Properties predicted by machine learning for possibly hypothetical materials:

With ML-r2SCAN, we obtain for MnPdSn in No. 216 a vib. free energy (50 K) of 23.9 meV/atom.

Calculations on C3H3O2Br in No. 36 with ML-r2SCAN yield an estimated minimum direct band gap with spin-orbit coupling of 3.49 eV.

With ML-r2SCAN, we obtain for HfSbB in No. 63 a density of states at the Fermi level with spin-orbit coupling of 0.255 per eV per atom.

Calculations on ScSn3Bi5 in No. 129 with ML-r2SCAN+rVV10 yield a speed of sound (transverse waves) of 1.27 km/s.